ML-DFT-r2SCAN gives the (011) surface of strontium germanide Sr13Ge2 (space group No. 2) a work function of 2.54 eV.
ML-DFT-r2SCAN gives the (100) surface of lithium strontium tin telluride Li2SrSnTe4 (space group No. 121) an ionization potential of 5.91 eV.
ML-r²SCAN+rVV10 gives an Ir (001)/SrMoO4 (001) stack (remark: this method failed a lab check) a work of separation of 1.10 J/m².
ML-r²SCAN+D4 predicts that the ZnSn2As2Br10(100) surface (space group No. 4) has a surface energy of 0.12 J/m².
ML-DFT-HSE06 gives amorphous SiSe (atomic ratio Si:Se = 32:68) (remark: a learned potential made the glass) an estimated gap without tail states of 3.01 eV.
ML-r²SCAN and r²SCAN+rVV10 gives the beryllium tin antimonide BeSnSb2 (space group No. 122) an electronic permittivity of 14.1.
ML-r²SCAN with HSE06 band edges predicts that the V2AlC–Ge (110) interface (remark: this method failed a lab check) has an electron barrier of 0.44 eV.
ML-DFT-r2SCAN gives the barium magnesium hydride BaMg2H6 (space group No. 15) a mean electron effective mass of 0.62 electron masses.
ML-DFT-r2SCAN predicts that the La-Ni compound La5Ni11 (space group No. 160) has a formation energy of -0.23 eV per atom.
ML-DFT-r2SCAN gives the strontium–tantalum anti-site defect pair in strontium tantalum oxide Sr2Ta2O7 (space group No. 227) (charge: 0) an energy to exchange two nearby atoms of 2.74 eV.
ML-r²SCAN with HSE06 band edges predicts that TaNi2Ga on AlN(10-10) (remark: this method failed a lab check) has an electron barrier of 2.68 eV.
ML-DFT-HSE06 gives the hydrogen interstitial (H_i) in B7AsP6 (space group No. 146) (remark: further charges may be stable) a transition level above valence band (+1/0) of 1.01 eV.
ML-DFT-r2SCAN predicts that the (112) surface of Sc-Cu-Cr compound ScCuCr5 (space group No. 123) has a work function of 4.04 eV.
ML-HSE06 + SOC gives Al0.9375Ga0.0625P/GaP on GaAs(001) (remark: this method failed a lab check) an electron barrier from the first layer into the second of 0.30 eV.
ML-DFT-r2SCAN gives the praseodymium cadmium phosphide PrCd3P3 (space group No. 194) a mean linear thermal expansion at 300 K of 11.6 ppm/K.
ML-DFT-r2SCAN predicts that the strontium phosphide Sr3P2 (space group No. 10) has a shear modulus of 20.0 GPa.
ML-r²SCAN with HSE06's shift predicts that amorphous Al19.8Ti16.8O63.4 (remark: a learned potential made the glass; this method failed a lab check) has an estimated Tauc gap of 4.21 eV.
ML-r²SCAN+rVV10 gives amorphous Al57Ge38In5 oxide (remark: a learned potential made the glass) a Young's modulus of 119 GPa.
ML-r²SCAN+rVV10 with HSE06 band edges gives a RuAl (110)/AlN (11−20) stack an electron barrier of 3.00 eV.
ML-HSE06 + SOC predicts that Hg0.125Zn0.875S0.5625Te0.4375/InAs0.5625P0.4375 on AlAs0.125Sb0.875(001) (remark: this method failed a lab check) has an electron barrier from the first layer into the second of -0.58 eV.
ML-DFT-r2SCAN predicts that the Sc-Zr-Cu compound Sc3Zr2Cu3 (space group No. 71) has a bulk modulus of 92 GPa.
ML-r²SCAN+rVV10 with HSE06 band edges gives a rhombohedral RbHoSe2 (10-14)/triclinic HfZrO4 (001) [baddeleyite (001)] stack (remark: 4f levels left out) a valence offset (film less substrate) of 2.65 eV.
ML-r²SCAN+rVV10 with HSE06 band edges predicts that an AgMg (110)/YF3 (111) stack has an electron barrier of 2.99 eV.
ML-r²SCAN+U gives Ba2SbNbO6 (space group P21) a shear modulus of 37.8 GPa.